These calculated values have been blurred a little, so none is exact.

We report the approximate r2SCAN metastable trap level E_t − E_v (4+/3+) for a substitutional beryllium impurity at the gallium site neighboring a substitutional phosphorus impurity at the nitrogen site in α-GaN (remark: Be_Ga–P_N can rearrange into a lower defect) as about -0.13 eV.
[approximate r2SCAN] The energy of the lowest-lying structure found with net charge -2 and pair distance 4.0 Å, referenced to the closest pair for a substitutional aluminum impurity at the hafnium site neighboring a substitutional nitrogen impurity at the oxygen site in HfO2 (#29) is -0.46 eV.
The dopant segregation energy (interface minus Si bulk) obtained with approximate r2SCAN for B in place of Ge or Si at the interface of Si0.5Ge0.5 on Si(110) (1.19×10¹⁴ per cm²) (remark: the alloy is an ordered stand-in) is -0.22 eV.
For the ΔE_m ([1 2 -1] direction) of bromine hopping between interstitial positions in TaLiO3 (#161, rhombohedral, 1+ charge state), approximate r2SCAN yields 1.44 eV.
What does approximate HSE06+SOC give for the valence band offset (Al0.0625Ga0.9375As relative to Al0.5625Ga0.4375As) of the Ga0.9375Al0.0625As–Ga0.4375Al0.5625As heterointerface on a (001) GaAs substrate? about 0.39 eV.
Approximate r²SCAN (VASP, relaxed) puts the ΔΦ_Bn for substitutional As on Si site 1 of plane 5, with 4 Si nearest neighbors, in sample 3 of an amorphous Pt0.50Si0.50 contact to Si at -1.12 eV.
Turning to the In0.3125Al0.125Ga0.5625P–GaAs heterointerface on a (001) GaAs substrate, the approximate HSE06+SOC valence band offset (In0.3125Al0.125Ga0.5625P relative to GaAs) amounts to -0.7 eV.
The approximate HSE06 prediction for the E_seg (relative to bulk GaAs) of Si in place of Al or Ga at the interface of Al0.5Ga0.5As on GaAs(001) (1.56×10¹⁴ per cm²) is 0.0 eV.
With the approximate HSE06 functional, the E_bind (neutral pair from neutral constituents, energy released on pairing) for a substitutional hafnium impurity at the indium site neighboring a vacancy on the zinc sublattice in ZnGaInO4 (#10, chemically ordered alloy) (remark: the host may rearrange around v_Zn(0)) works out to about 2.89 eV.
For Hf migration by the vacancy mechanism in YOF (R-3m, rhombohedral, on Y's site, paired with a vacancy of Y, charge -2), the E_mig within the (0 0 1) plane expected from approximate HSE06 is 2.9 eV.
Question: For a substitutional nitrogen impurity at the oxygen site neighboring a hydrogen interstitial in monoclinic ZrO2 (#14), what is the E_bind ((N_O–H_i)^{×} from N_O′ + H_i^{•}, energy released on pairing) in approximate PBE0? Answer: about 0.91 eV.
What does approximate HSE06 give for the conduction band offset (Si0.5Ge0.5 relative to Si) of the Si0.5Ge0.5-on-Si(110) heterojunction (remark: the alloy is an ordered stand-in)? about -0.19 eV.
